Surrogate-model predictions

CaF2 (calcium fluoride) [Fm-3m, No. 225], (Si_Ca + Ti_Ca) complex | surrogate HSE06 (remark: shallow levels aren't counted) | charge-state transition level (0/-2) referenced to the VBM 8.39 eV